Machine-learning estimates, not calculations

MoSi2(110)/SrF2(110) interface; estimated r2SCAN+rVV10 (remark: this method failed a lab check: work of separation); work of separation (WoS): 0.7 J m-2